Output of a DFT surrogate (not first-principles results):

| Crystal | Symmetry | Method | Electron effective mass [m_0] |
|---|---|---|---|
| CsGaS2O8 | P-3m1 | ML-r²SCAN | 0.6 |